Estimates for ideal, clean interfaces

{"compound": "TiO(201) (C2/m) grown on TiGa₃(001) (I4/mmm)", "method": "surrogate r2SCAN+rVV10", "work of separation [J/m²]": 2.54}
{"compound": "R-3c IrF3(10-14) on R-3c GaF3(10-14)", "method": "surrogate r2SCAN+rVV10", "work of separation [J/m²]": 2.78}